Al1 Bi2 Co1 O6 (R3) | ML-HSE06 | predicted bandgap energy 3.20 eV
Co1 Cr3 Te8 (C2/m) | ML-HSE06 | predicted bandgap energy 0.00 eV
Mo6 Nb1 V1 (Fm-3m) | ML-HSE06 | predicted bandgap energy 0.00 eV
Y6Al2SiS14 (P3) | ML-HSE06 | predicted bandgap energy 3.19 eV
KLiCdTe2 (I-4m2) | ML-evGW0 | predicted bandgap energy 2.97 eV
MgSc8S4 (I4/m) | ML-HSE06 | predicted bandgap energy 0.00 eV
TiIr3 (R-3m) | ML-HSE06 | predicted bandgap energy 0.00 eV
Ag6 Ge3 Na4 S14 Zn3 (Pmn21) | ML-DD-RSH-CAM with spin-orbit coupling | predicted bandgap energy 3.04 eV
Cl12 Li1 Mn2 Rb2 Tl3 (Pmma) | ML-HSE06 | predicted bandgap energy 0.46 eV
C20H26N4NiO8 (P-1) | ML-DD-r2SCANH with spin-orbit coupling | predicted bandgap energy 5.29 eV
As2Se5 (I41/amd) | ML-HSEsol | predicted bandgap energy 1.59 eV
In1 Mg3 Sn2 (Cmmm) | ML-HSE06 | predicted bandgap energy 0.00 eV
As1 Cd2 Ge2 P3 (C2) | ML-G0W0 with spin-orbit coupling | predicted bandgap energy 1.29 eV
Ba3 Cl2 Ge1 O5 (Cmcm) | ML-HSE06 | predicted bandgap energy 5.15 eV
Ag1 I12 K5 Pb3 (P1) | ML-HSEsol | predicted bandgap energy 3.17 eV
Mg4Cd11SnTe16 (I-42m) | ML-GW (G₀W₀@r2SCAN) | predicted bandgap energy 1.31 eV
Rb2Te3CoF10 (Pca21) | ML-HSE06 | predicted bandgap energy 2.92 eV
As4 Ge2 Mg1 Zn1 (I-4) | ML-HSE06 | predicted bandgap energy 1.22 eV
Mg17O4(AsO6)2(AsO4)4 (P2/m) | ML-HSE06 | predicted bandgap energy 4.86 eV
Be3Tl2ZnAg2As4Se12 (I-42m) | ML-HSE06 | predicted bandgap energy 1.77 eV
Al7 Hf3 N5 P12 Si3 Sr3 (P-1) | ML-evGW0 | predicted bandgap energy 1.51 eV
Cd1 I4 Mn1 (C2/m) | ML-HSE06 | predicted bandgap energy 2.96 eV
Rb3Li3Lu4O9 (Cm) | ML-HSE06 | predicted bandgap energy 4.97 eV
Ge1 Mg1 Te2 (P21) | ML-HSE06 | predicted bandgap energy 1.53 eV
Al2Ga2Fe3CuO10 (Pbam) | ML-HSE06 | predicted bandgap energy 1.85 eV
LiZnGaN2 (P63mc) | ML-HSE06 | predicted bandgap energy 1.97 eV
K2 Se5 Th2 (Cmce) | ML-HSE06 | predicted bandgap energy 1.74 eV
Co3 Mn4 O14 (Cc) | ML-HSE06 | predicted bandgap energy 2.50 eV
Br6 Ga1 In2 Mn1 (R3) | ML-HSE06 | predicted bandgap energy 2.69 eV
Na2Mn2O3 (P21/c) | ML-HSE06 | predicted bandgap energy 2.15 eV
Ba3Al2SnO35 (P-1) | ML-HSE06 | predicted bandgap energy 1.58 eV
Ag4 Bi4 O6 Ra3 S12 (C2/c) | ML-GW (G₀W₀@HSE06) | predicted bandgap energy 2.20 eV